Calculated results with some random noise added

{"compound": "hafnium dioxide (HfO2)", "space_group": "Pca21, no. 29", "system": "vacancy–F complex (v_Hf–F_O)", "method": "approximate HSE06", "remark": "F_O–v_Hf(+1) can rearrange into a lower defect; the host may rearrange around F_O–v_Hf(+1); the host may rearrange around F_O–v_Hf(0); F_O–v_Hf can rearrange into a lower defect", "donor ionization energy (0/+) [eV]": 4.81}
{"compound": "baddeleyite (zirconium oxide)", "system": "missing Zr atom (v_Zr)", "method": "approximate HSE06", "remark": "the host may rearrange around v_Zr(0); the host may rearrange around v_Zr(-1); v_Zr can rearrange into a lower defect", "E_CBM - E(-/0) [eV]": 3.2}
{"compound": "wurtzite AlN", "space_group": "P63mc", "system": "Hf on Al's site", "method": "approximate HSE06", "E_CBM - E(-/0) [eV]": 0.41}
{"compound": "B1 magnesium monoxide", "system": "Ti–Li complex (Ti_Mg–Li_Mg)", "method": "approximate HSE06", "donor ionization energy (0/+) [eV]": 3.05}
{"compound": "hafnium zirconate (HfZrO4)", "space_group": "Pc, no. 7", "system": "Sr–Al complex (Sr_Hf–Al_Hf), an ordered alloy", "method": "approximate HSE06", "remark": "the host may rearrange around Al_Hf–Sr_Hf(0); the host may rearrange around Al_Hf–Sr_Hf(-1)", "E_CBM - E(-/0) [eV]": 4.52}
{"compound": "cubic cerium(IV) oxide", "system": "missing O atom (v_O)", "method": "approximate HSE06", "remark": "a lower state of v_O(0) may be missing; a lower state of v_O(+1) may be missing", "donor ionization energy (0/+) [eV]": 0.95}